Estimates from a network trained on simulations for possibly hypothetical materials (not simulated directly):

GaCuSr2Ge2 [P4/mmm] by ML-DFT (r2SCAN) -> predicted band gap 0.00 eV
Pd6Sn8Cu3GaLa6 [P21/m] by ML-DFT (r2SCAN) -> predicted band gap 0.00 eV
K2Ra3Mg2Nb4GeO18 [Cc] by ML-DFT (r2SCAN) -> predicted band gap 3.53 eV
PbRuO3 [Pnma] by ML-DFT (r2SCAN) -> predicted band gap 0.00 eV